Rough figures, taken from calculations and perturbed at random

According to approximate hybrid DFT (HSE06), the complex formed by a Fe dopant on a Ga site and a Be interstitial (Fe_Ga–Beᵢ) in gallium nitride has a binding energy (n-type limit, EF = Ec, positive = bound) of 1.55 eV.
According to approximate hybrid DFT (HSE06), the complex formed by a Ti dopant on a Mg site and a missing O atom (Ti_Mg–v_O) in magnesium oxide has a binding energy ((Ti_Mg-v_O)[+2] formed from Ti_Mg[+1] + v_O[+1], positive = bound) of -0.18 eV.